Estimated by a model fitted to DFT

* monoclinic HfO₂ in P2₁/c, Mn_Hf–Si_O complex: surrogate HSE06 pair binding energy for (Mn_Hf-Si_O) (q = -5) formed from Mn_Hf (q = -3) + Si_O (q = -2) (isolated defects minus complex) -0.7 eV